Surrogate-model predictions

P4/nmm BiOF(001) on P-4m2 Si3Ge(110) [diamond structure (100)] by surrogate r²SCAN+rVV10 → interfacial work of separation 1 J/m2
cubic strontium zirconate (100) on potassium bromide (100) by surrogate r²SCAN+rVV10 → interfacial work of separation 0.45 J/m2
Fm-3m Pd(111) on P6/mmm YGa2(0001) by surrogate r²SCAN+rVV10 → interfacial work of separation 4.15 J/m2
Cu₃Au(100) on magnesium oxide (100) by surrogate r²SCAN+rVV10 (remark: this method failed a lab check: work of separation) → interfacial work of separation 0.84 J/m2
VRh₃(111) on lithium oxide (111) by surrogate r²SCAN+rVV10 (remark: this method failed a lab check: work of separation) → interfacial work of separation 0.86 J/m2
titanium nitride (100) on molybdenum monoboride (001) by surrogate r²SCAN+rVV10 → interfacial work of separation 3.78 J/m2
titanium dioxide (110) (P4₂/mnm) on NdCuS₂(001) by surrogate r²SCAN+rVV10 → interfacial work of separation 0.8 J/m2
VNi₃(001) on hafnium disilicide (010) by surrogate r²SCAN+rVV10 → interfacial work of separation 5.95 J/m2